Surrogate-model predictions

compound	symmetry	case	theory	result
Si-I	-	interstitial Fe and Pd occupying one Si site side by side	ML-HSE06	pair binding energy for a Fermi level at the conduction band's bottom 0.88 eV
wurtzite AlN	-	Ni at an Al site paired with O at a N site	ML-estimated HSE06	pair binding energy for a Fermi level at the valence band's top -0.11 eV
hexagonal BN	-	selenium replacing a nitrogen atom next to a F_i interstitial	ML-HSE06	association energy for Se_N(+1) + F_i(-1) → Se_N–F_i(0) 1.83 eV
β-Si3N4	P63/m	1NN complex of Na at an interstitial site with one Ca atom in place of a host Si atom	estimated HSE06	pair binding energy at total charge 0 1.21 eV
zinc-blende InP	-	single B atom replacing In as a nearest neighbour of the V_In defect	surrogate HSE06	reaction energy gain for B_In(0) + v_In(-2) → B_In–v_In(-2) 0.15 eV
monoclinic HfO2	-	hafnium-site lutetium paired with a vanadium interstitial	ML-estimated DFT-HSE06	binding energy (Lu_Hf′ + vanadium_i′ → (Lu_Hf–vanadium_i)′′, energy cost of separating the pair) -0.01 eV
GaSb-I	-	Cd_Ga-Hf_Ga complex	ML-estimated HSE06	binding energy with pair and constituents neutral 1 eV
zircon, ZrSiO4	-	Y on the Zr sublattice paired with interstitial C at nearest-neighbour distance	surrogate HSE06	complex binding energy for total charge -3 -0.56 eV
litharge-type SnO	-	complex of Cd substituting for Sn and a Li interstitial	ML-predicted HSE06	binding energy (positive if they attract) (between neutral defects) 0.43 eV
bulk 2H-WSe2	-	single Nb atom replacing W adjacent to substitutional C on the W site	ML-estimated HSE06	binding energy (positive if they attract) (C_W(0) + Nb_W(-1) + h⁺ → C_W–Nb_W(0)) 0.29 eV
4H-SiC	P63mc	interstitial N atom paired with the Al-on-Si substitution at nearest-neighbour distance	estimated HSE06	charge-neutral pair binding energy 1.83 eV
bixbyite In2O3	-	first-neighbour pair formed by a single O vacancy and C at an interstitial site	estimated HSE06	neutral-state association energy 1.68 eV
wurtzite ZnO	P63mc	nearest-neighbor pair of interstitial oxygen and carbon at an oxygen site	surrogate HSE06	binding energy (positive if they attract) (C_O(+2) + O_i(+1) → C_O–O_i(+3)) 2.41 eV
theta-Al2O3	-	interstitial iron beside the oxygen vacancy	ML-HSE06	binding energy evaluated at mid-gap 0.89 eV
antiferrodistortive strontium titanate	-	defect pair of a vanadium interstitial defect and a H interstitial defect	estimated DFT-HSE06	binding energy (positive if they attract) (Fermi level at mid-gap) 0.06 eV
α-quartz SiO2	-	Al_Si-Li_i complex	ML-estimated HSE06	pair binding energy for a Fermi level at the conduction band's bottom -0.27 eV
cubic diamond (C)	-	complex of H at an interstitial site and Lu occupying one C site at nearest-neighbour separation	ML-HSE06	binding energy for all-neutral constituents 3.14 eV
wurtzite GaN	-	P_Ga substitution paired with a Se_N substitution	ML-estimated HSE06	binding energy for all-neutral constituents 0.96 eV
2H-WS2	-	extra, interstitial Na atom beside Se at a S site	ML-predicted HSE06	binding energy at E_F = mid-gap -0.08 eV
zinc-blende GaAs	-	first-neighbour pair formed by In substituting for Ga and Sb occupying one Ga site	ML-predicted HSE06	binding energy, neutral complex from neutral partners -0.02 eV
hafnon, HfSiO4	-	Al_Si-Cl_O pair	surrogate HSE06	binding energy with the Fermi level at mid-gap 0.87 eV
ceria (CeO2)	Fm-3m	substitutional gallium on the cerium sublattice paired with selenium in place of one oxygen atom	surrogate HSE06	neutral complex dissociation energy 1.88 eV
beta-Ga2O3	C2/m	Fe in place of one Ga atom paired with W on the Ga site	surrogate HSE06	binding energy associated with Fe_Ga(0) + W_Ga(+1) → Fe_Ga–W_Ga(+1) -0.01 eV
α-CaF2	-	one Na atom in an interstitial position directly beside Ti occupying one Ca site	surrogate HSE06	complex binding energy with E_F at the conduction band's bottom 0.73 eV